{"compound": "rhombohedral LuMn₄In₈", "space_group": "R3c, No. 161", "method": "ML-r2SCAN", "fractional change in magnetic moment per fractional change in volume": 0.68}
{"compound": "rhombohedral BaPdO₃", "space_group": "R-3c, No. 167", "method": "ML-r2SCAN", "volume [A^3/atom]": 13.9}